Estimates for ideal, clean interfaces

With ML-predicted r²SCAN+rVV10, we obtain for a hexagonal HfB$_{2}$ (0001)/cubic Na$_{2}$Se (110) junction (remark: this method failed a lab check: work of separation) an ideal work of separation (W$_{sep}$) of 1.5 J m⁻². Calculations on a CrB-type NiB (111)/hexagonal Sc$_{5}$Ge$_{3}$ (10$\bar{1}$0) junction with ML-predicted r²SCAN+rVV10 yield an ideal work of separation (W$_{sep}$) of 3.17 J m⁻². With ML-predicted r²SCAN+rVV10, we obtain for CuZn (110) on top of WO$_{3}$ ($\bar{1}$01) (remark: this method failed a lab check: a work of adhesion's change between two substrates) a separation work of 0.83 J m⁻². With ML-predicted r²SCAN+rVV10, we obtain for a cubic YSe (100)/cubic BaZrO$_{3}$ (100) junction (remark: this method failed a lab check: work of separation) an ideal work of separation (W$_{sep}$) of 1.29 J m⁻². With ML-predicted r²SCAN+rVV10, we obtain for rhombohedral KDyS2(0001) on orthorhombic Ag2BaSnSe4(010) an ideal work of separation (W$_{sep}$) of 0.33 J m⁻². Calculations on a tetragonal ZnSnP$_{2}$ (100)/tetragonal K$_{2}$MgH$_{4}$ (001) junction with ML-predicted r²SCAN+rVV10 yield an ideal work of separation (W$_{sep}$) of 0.31 J m⁻². With ML-predicted r²SCAN+rVV10, we obtain for a monoclinic ScTaO$_{4}$ (110)/zinc-blende AlSb (110) junction an ideal work of separation (W$_{sep}$) of 0.82 J m⁻². Calculations on a tetragonal FePt (101)/hexagonal ScTe (10$\bar{1}$0) junction with ML-predicted r²SCAN+rVV10 yield an ideal work of separation (W$_{sep}$) of 1.45 J m⁻². With ML-predicted r²SCAN+rVV10, we obtain for a cubic Fe (110)/wurtzite CuI (10$\bar{1}$0) junction (remark: this method failed a lab check: work of separation) an ideal work of separation (W$_{sep}$) of 1.66 J m⁻². With ML-predicted r²SCAN+rVV10, we obtain for a cubic YMg (100)/tetragonal CuInS$_{2}$ (110) junction (remark: this method failed a lab check: work of separation) an ideal work of separation (W$_{sep}$) of 2.7 J m⁻². With ML-predicted r²SCAN+rVV10, we obtain for a cubic LaNi$_{2}$ (100)/tetragonal KAlF$_{4}$ (001) junction (remark: this method failed a lab check: work of separation) an ideal work of separation (W$_{sep}$) of 0.82 J m⁻². With ML-predicted r²SCAN+rVV10, we obtain for a tetragonal WB (001)/C15 LuIr$_{2}$ (110) junction an ideal work of separation (W$_{sep}$) of 4.42 J m⁻². With ML-predicted r²SCAN+rVV10, we obtain for a cubic LaH$_{2}$ (110)/chalcopyrite CaGeN$_{2}$ (001) junction (remark: this method failed a lab check: work of separation) an ideal work of separation (W$_{sep}$) of 2.42 J m⁻². Calculations on a tetragonal Ti$_{5}$Se$_{4}$ (110)/cubic BeS (110) junction with ML-predicted r²SCAN+rVV10 (remark: this method failed a lab check: work of separation) yield an ideal work of separation (W$_{sep}$) of 0.54 J m⁻². With ML-predicted r²SCAN+rVV10, we obtain for an orthorhombic Pt$_{2}$Ge$_{3}$ (100)/tetragonal GeO$_{2}$ (110) junction (remark: this method failed a lab check: work of separation) an ideal work of separation (W$_{sep}$) of 1.27 J m⁻². Calculations on a cubic CoSi$_{2}$ (110)/cubic ZrMo$_{2}$ (111) junction with ML-predicted r²SCAN+rVV10 yield an ideal work of separation (W$_{sep}$) of 4.6 J m⁻². With ML-predicted r²SCAN+rVV10, we obtain for R-3m Ba2PCl(0001) on R-3m Sr2NI(0001) an ideal work of separation (W$_{sep}$) of 0.68 J m⁻². With ML-predicted r²SCAN+rVV10, we obtain for rhombohedral RbLaS2(10-14) on orthorhombic TlAgTe(101) an ideal work of separation (W$_{sep}$) of 0.48 J m⁻². With ML-predicted r²SCAN+rVV10, we obtain for a monoclinic Ta$_{6}$S (001)/trigonal CaZn$_{2}$P$_{2}$ (0001) junction (remark: this method failed a lab check: work of separation) an ideal work of separation (W$_{sep}$) of 3 J m⁻². Calculations on a hexagonal NbSi$_{2}$ (0001)/tetragonal PbTiO$_{3}$ (100) junction with ML-predicted r²SCAN+rVV10 (remark: this method failed a lab check: work of separation) yield an ideal work of separation (W$_{sep}$) of 1.64 J m⁻². With ML-predicted r²SCAN+rVV10, we obtain for a cubic Ni$_{3}$Ge (100)/antiperovskite K$_{3}$OI (100) junction (remark: this method failed a lab check: work of separation) an ideal work of separation (W$_{sep}$) of 1.59 J m⁻². With ML-predicted r²SCAN+rVV10, we obtain for a tetragonal TiAlN$_{2}$ (001) [rock salt (100)]/tetragonal Co$_{2}$B (211) junction an ideal work of separation (W$_{sep}$) of 2.97 J m⁻². With ML-predicted r²SCAN+rVV10, we obtain for P6/mmm HfB2(0001) on Pbcn W2C(010) an ideal work of separation (W$_{sep}$) of 5.62 J m⁻². With ML-predicted r²SCAN+rVV10, we obtain for a fcc Co (110)/rock-salt LaBi (100) junction an ideal work of separation (W$_{sep}$) of 2.05 J m⁻².